Machine-learning estimates, not calculations

Crystal & Space group & Case & Method & Remark & Result \\
\hline
magnesium oxide (MgO) & Fm-3m, No. 225 & Sn_Mg–Sn_Mg complex & ML-HSE06 & shallow levels aren't counted & ε(4+/2+) − Ev 3.5 eV \\
wurtzite beryllium oxide & - & W_Be–Ca_Be complex & ML-HSE06 & shallow levels aren't counted & ε(0/-) − Ev 7.69 eV \\
tetragonal tin monoxide & - & Cᵢ–S_O complex & estimated HSE06 & shallow levels aren't counted & ε(2+/0) − Ev 0.49 eV \\
4H-silicon carbide & P6₃mc, No. 186 & S_C–Ag_C complex & surrogate HSE06 & shallow levels aren't counted & ε(3+/2+) − Ev 0.16 eV \\
monoclinic zirconia & P2₁/c, No. 14 & Fe_Zr–C_O complex & estimated HSE06 & shallow levels aren't counted & ε(+/0) − Ev 3.38 eV \\
monoclinic hafnium oxide & P2₁/c, No. 14 & Hᵢ–Ti_Hf complex & ML-HSE06 & shallow levels aren't counted & ε(2-/3-) − Ev 5.58 eV \\
alpha-quartz SiO2 & P3221 & Sc on Si's site next to interstitial H & ML-estimated HSE06 & shallow levels aren't counted & ε(0/2-) − Ev 6.35 eV \\
beta-Ga2O3 & C2/m & Mo on Ga's site next to W on Ga's site & ML-HSE06 & shallow levels aren't counted & ε(+/0) − Ev 3.44 eV \\